formula, space group, case, theory, remark, result
ScSbSe₃, Pnma, -, ML-r2SCAN, -, effective hole mass 1.02 m0
Rb₃SbCd₂O₆, C2/m, -, ML-r2SCAN, -, electron effective mass m* 0.32 m0
SrTi₄O₈, C2/m, -, ML-r2SCAN+U, -, electron effective mass m* 2.55 m0
LiY₄Fe₃Sn₉Pt₃, Cmm2, -, ML-r2SCAN, -, predicted bandgap energy 0.00 eV
"amorphous ZrO₂/Sn₃Al interface, interfacial oxygen 4.5 nm⁻²", -, -, ML-r2SCAN, a learned potential made the glass; this method failed a lab check, effective work function 4.06 eV
Ca₃In₂N₄, C2/c, In_N, ML-HSE06, further charges may be stable, E(0/-) - E_VBM 1.51 eV
amorphous Co34Ca32Y27Hf7 oxide, -, -, ML-r2SCAN with HSE06's shift, a learned potential made the glass; this method failed a lab check, predicted Tauc gap 4.18 eV
Re(0001) on top of antifluorite-type Li₂O(110), -, -, ML-r2SCAN+rVV10, this method failed a lab check, work of separation 1.28 J/m^2
a-As₀.₆₉Si₀.₁₂Ga₀.₁Te₀.₀₉, -, -, ML-HSE06, a learned potential made the glass, predicted energy gap excluding band tails 1.71 eV
W(110) on top of pseudobrookite-type Ta₃N₅(110), -, -, ML-r2SCAN+rVV10, this method failed a lab check, work of separation 2.68 J/m^2
"amorphous Al₂O₃/crystalline Zr₃Nb interface, interfacial oxygen 7 nm⁻²", -, -, ML-r2SCAN, a learned potential made the glass; this method failed a lab check, effective work function 3.48 eV
Pb deposited on N-terminated diamond(100), -, -, ML-r2SCAN, -, γ_int 3.73 J/m^2
AlTaO4, Pbcn, -, ML-HSE06, -, ε_∞ 4.32
Re(0001)/CsN₃(112) stack, -, -, ML-r2SCAN+rVV10 with HSE06 band edges, this method failed a lab check, Φ_Bn 1.99 eV
IrGa on c-BN(110), -, -, ML-r2SCAN, -, γ_int 3.37 J/m^2
NiPS₃(001) covered by SrO(100), -, -, ML-r2SCAN+rVV10, this method failed a lab check, work of separation 0.38 J/m^2
RbY₂Cu₃S₅, P4mm, -, ML-HSE06, -, predicted bandgap energy 2.18 eV
Nb3Ga2 on 3C-SiC(001), -, -, ML-r2SCAN with HSE06 band edges, this method failed a lab check, Φ_Bn 0.50 eV
C₈H₁₈N₃OP, P1̄, -, ML-r2SCAN+rVV10, -, shear modulus μ 5.4 GPa
Sn(100)/monolayer PtS₂, -, -, ML-r2SCAN+rVV10, -, W_ad (unrelaxed) 0.49 J/m^2
Nb₃Rh₂, P3̄m1, -, ML-PBEsol, -, shear modulus μ 61 GPa
CaRhCu₂, Cmcm, -, ML-r2SCAN, -, shear modulus μ 31.1 GPa
Rb₄Ni₃Cd₃Te₈, I222, Mn_Ni, "an ML model of the study of a defect (r2SCAN+rVV10, against HSE06's band edges)", further charges may be stable, ΔE_f of the defect at midgap under optimal growth conditions for its formation 0.25 eV
LiZn₂GaO₄, I4̄2m, -, ML-r2SCAN, -, electron effective mass m* 0.31 m0